Estimated by a model fitted to DFT

compound; theory; remark; work of separation [J/m²]
L12 VRh₃(111)/hcp Os(0001) junction; ML-predicted r2SCAN+rVV10; -; 6.23
B2 TiTc(111)/rhombohedral CdCl₂(0001) junction; ML-predicted r2SCAN+rVV10; this method failed a lab check: work of separation; 0.68
cubic ZrC(100)/hexagonal Re(0001) junction; ML-predicted r2SCAN+rVV10; -; 3.56
monoclinic TaSb₂(201̄)/tetragonal MgF₂(100) junction; ML-predicted r2SCAN+rVV10; this method failed a lab check: work of separation; 0.23
fcc Au(111)/monoclinic ScNbO₄(110) junction; ML-predicted r2SCAN+rVV10; this method failed a lab check: work of separation; 0.62
La(001)/Sn-ended 211 MAX-type Ti₂SnC(0001); ML-predicted r2SCAN+rVV10; this method has passed no lab check, and failed one on pairs that react; 2.62
monoclinic YNbO₄(010)/monoclinic TiS₃(001) junction; ML-predicted r2SCAN+rVV10; -; 0.32
tetragonal Mo₂B(001)/hexagonal Hf(0001) junction; ML-predicted r2SCAN+rVV10; -; 4.97
orthorhombic Hf₃AlN(001)/hexagonal Re(0001) junction; ML-predicted r2SCAN+rVV10; -; 4.24
cubic V₃Sn(100)/cubic Ta₃Al₂C(100) junction; ML-predicted r2SCAN+rVV10; -; 4.79
cubic MgAg(110)/pyrite-type CuS₂(110) junction; ML-predicted r2SCAN+rVV10; -; 1.91
C2/m TaTe2(20-1) on P3221 SiO2(10-10); ML-predicted r2SCAN+rVV10; this method failed a lab check: work of separation; 0.47
TiSi₂(111) (Fddd)/rhombohedral PdCoO₂(0001) junction; ML-predicted r2SCAN+rVV10; -; 4.78
Pmmn CuTe(001) on P63mc AlN(10-10); ML-predicted r2SCAN+rVV10; this method failed a lab check: work of separation; 0.39
AlB2-type YSi₂(112̄0)/cubic TmAu(110) junction; ML-predicted r2SCAN+rVV10; -; 1.99
α-Pt₂Si(100)/L10 MnPt(110) junction; ML-predicted r2SCAN+rVV10; -; 3.36
La(001)/baryte-type BaSO₄(100); ML-predicted r2SCAN+rVV10; this method failed a lab check: a work of adhesion's change between two substrates; 0.92
orthorhombic PtSi(100)/tetragonal Ba₂Nb₅O₉(001) junction; ML-predicted r2SCAN+rVV10; -; 1.58
Ca(001) on YAlO3(001) (orthorhombic perovskite structure); ML-predicted r2SCAN+rVV10; this method failed a lab check: a work of adhesion's change between two substrates; 1.18
orthorhombic CuTe(001)/cubic CeO₂(111) junction; ML-predicted r2SCAN+rVV10; this method failed a lab check: work of separation; 0.34
hexagonal TiB₂(0001)/cubic GaAs(111)B junction; ML-predicted r2SCAN+rVV10; this method failed a lab check: work of separation; 3.82
Fm-3m TiN(100) on Pm-3m Pd3Sn(100); ML-predicted r2SCAN+rVV10; -; 2.28
Sc(0001)/orthorhombic perovskite-type CaTiO₃(100); ML-predicted r2SCAN+rVV10; this method failed a lab check: a work of adhesion's change between two substrates; 2.67
Pnma Ni2Si(001) on C2/c Ta2O5(100); ML-predicted r2SCAN+rVV10; this method failed a lab check: work of separation; 1.24
Pm-3m Pd3Sn(110) on Pnma Sr3GeO(100); ML-predicted r2SCAN+rVV10; this method failed a lab check: work of separation; 2.27
hexagonal Ho(0001)/cubic CoSi₂(111) junction; ML-predicted r2SCAN+rVV10; -; 4.13
cubic LiBr(110)/cubic Si(111) junction; ML-predicted r2SCAN+rVV10; -; 0.66
Im-3m W(110) on Pnma YFeO3(100); ML-predicted r2SCAN+rVV10; this method failed a lab check: work of separation; 2.56
cubic LaRu₂(111)/body-centered tetragonal In(001) junction; ML-predicted r2SCAN+rVV10; -; 2.34
rhombohedral PdCoO₂(011̄2)/MAX-phase Zr₂InN(0001) junction; ML-predicted r2SCAN+rVV10; -; 4.27
AlB2-type YbSi₂(112̄0)/InSe(0001) (P6₃/mmc) junction; ML-predicted r2SCAN+rVV10; this method failed a lab check: work of separation; 0.6
cubic LaPb₃(100)/hexagonal SrAg₅(0001) junction; ML-predicted r2SCAN+rVV10; -; 1.49